According to ML-DFT-r2SCAN, Si0.7La0.3O1.212N0.426 glass (remark: a learned potential made the glass) has an εs of 11.6.

According to ML-DFT-r2SCAN, the Pd9MgSb2 (110) surface (P4/mmm) has a surface energy γ of 1.43 J/m2.

At the ML-r2SCAN with HSE06 band edges level, the ZnO (0001)/NbPd3 interface (remark: this method failed a lab check) shows an electron injection barrier of -0.54 eV.

According to ML-DFT-r2SCAN, Ir9Ga4Y11 (Cmmm) has a plasma energy of 2.76 eV.

At the ML-r2SCAN+rVV10 level, SrAu2S4O16 (C2/m) (remark: without LO-TO splitting) shows a highest-frequency Γ mode without LO–TO splitting of 1330 1/cm.

According to ML-HSE06 + spin-orbit coupling, the ZnCdSe (Zn content 43.75%)/InAs heterojunction, (110) orientation, at the in-plane lattice constant of InP (remark: this method failed a lab check) has a ΔEc (InAs relative to Zn0.4375Cd0.5625Se) of -0.31 eV.

According to ML-DD-RSH-CAM, antisite Mg on the Rh sublattice in Rh2MgO4 (Pnma) (remark: further charges may be stable) has a charge-state transition level (+1/0) referenced to the VBM of 0.20 eV.

According to ML-r2SCAN+rVV10 with HSE06 band edges, the cubic Cu3VS4 (110)/hexagonal MoSe2 (0001) heterointerface, fit 2 has a ΔEv (Cu3VS4 relative to MoSe2) of 0.43 eV.

At the ML-DFT-HSE06 level, SrMgGePdO6 (C2/c) shows a predicted energy gap of 3.41 eV.

At the ML-DFT-r2SCAN level, the La2Ba2O5 (10-1) surface (P21/c) (from the bulk band edges) shows an ionization potential (IP) of 3.80 eV.

According to ML-r2SCAN+rVV10 with HSE06 band edges, Mo(110) on SrF2(111) (fluorite structure) has an electron injection barrier of 2.86 eV.

According to ML-DD-RSH-CAM with spin-orbit coupling, PbK16Si7Se8S16 (Cm) has a predicted energy gap of 3.35 eV.

According to ML-DFT-r2SCAN, a neutral O-site vacancy in InAg2SbO6 (C2/c) (O-rich chemical potentials) has an energy of formation of 1.39 eV.

According to ML-r2SCAN+rVV10, Sc2Te2S (C2/c) has a heat of formation of -1.66 eV per atom.

At the ML-r2SCAN+rVV10 with HSE06 band edges level, monolayer BiOCl on Pb(110) (remark: this method failed a lab check) shows an electron injection barrier of -0.34 eV.

According to ML-DFT-r2SCAN, amorphous SiO2/HfO2 with an oxide layer of 75% Yb and 25% V (remark: a learned potential made the glass; this method failed a lab check; the HfO2 is largely crystalline) has a Vth shift of -0.156 V.